Approximate values from a learned model for known or invented materials

- CsN₃O₄ (Pca2₁): ML-r²SCAN formation energy per atom -0.53 eV/atom